Surrogate-model predictions (not first-principles results).

Calculations on I on Te's site in SnTe (P-1) with ML-r²SCAN+rVV10 with HSE06 band edges (remark: further charges may be stable) yield a charge-state transition level (+/0) referenced to the VBM of 0.48 eV.

With ML-HSE06, we obtain for the N$_{O}$ defect in SrMoO$_4$ (#88) (remark: further charges may be stable) a charge-state transition level (+/0) referenced to the VBM of 2.03 eV.

With ML-r²SCAN+rVV10 with HSE06 band edges, we obtain for Si on Ge's site in GeSeS (P21/c) (remark: further charges may be stable) a charge-state transition level (+/0) referenced to the VBM of 0.06 eV.

Calculations on interstitial H in HgCd2O3 (R-3m) with ML-HSE06 (remark: further charges may be stable) yield a charge-state transition level (+/0) referenced to the VBM of 1.33 eV.

Calculations on the Se$_{i}$ defect in LaAgSe$_2$ (#166) with ML-DD-RSH-CAM (remark: further charges may be stable) yield a charge-state transition level (+/0) referenced to the VBM of 0.46 eV.

Calculations on S on P's site in CdGaPS (P3m1) with ML-r²SCAN+rVV10 with HSE06 band edges (remark: further charges may be stable) yield a charge-state transition level (+/0) referenced to the VBM of 2.08 eV.

With ML-r²SCAN with HSE06 band edges, we obtain for the Va$_{P}$ defect in ordered ZnGeAs$_{0.5}$P$_{1.5}$ (#5) (remark: further charges may be stable) a charge-state transition level (+/0) referenced to the VBM of 0.46 eV.

Calculations on the As$_{Na}$ defect in Na$_2$CuAs (#63) with ML-DD-RSH-CAM (remark: further charges may be stable) yield a charge-state transition level (+/0) referenced to the VBM of 0.55 eV.

With ML-r²SCAN with HSE06 band edges, we obtain for the C$_{O}$ defect in high-BaSi$_2$O$_5$ (remark: further charges may be stable) a charge-state transition level (+/0) referenced to the VBM of 3.06 eV.

Calculations on the Ge$_{Ga}$ defect in ordered AgGaTe$_{0.5}$Se$_{1.5}$ (#5) with ML-HSE06 (remark: further charges may be stable) yield a charge-state transition level (+/0) referenced to the VBM of 1.25 eV.

With ML-HSE06, we obtain for the As$_{S}$ defect in BeS (#216) (remark: further charges may be stable) a charge-state transition level (+/0) referenced to the VBM of 0.65 eV.

Calculations on the La$_{Zn}$ defect in ordered Mg$_{0.5}$Zn$_{0.5}$Se (#33) with ML-r²SCAN+rVV10 with HSE06 band edges (remark: further charges may be stable) yield a charge-state transition level (+/0) referenced to the VBM of 2.99 eV.

With ML-HSE06, we obtain for S vacancy in GeS4 (I41/amd) (remark: further charges may be stable) a charge-state transition level (+/0) referenced to the VBM of 0.06 eV.

Calculations on Zn on In's site in InSbO4 (P21/c) with ML-r²SCAN with HSE06 band edges (remark: further charges may be stable) yield a charge-state transition level (+/0) referenced to the VBM of 0.37 eV.

Calculations on the O$_{S}$ defect in BaS$_2$ (#15) with ML-HSE06 (remark: further charges may be stable) yield a charge-state transition level (+/0) referenced to the VBM of 0.51 eV.

With ML-HSE06, we obtain for the H$_{i}$ defect in SiO$_2$ (#122) (remark: further charges may be stable) a charge-state transition level (+/0) referenced to the VBM of 5.05 eV.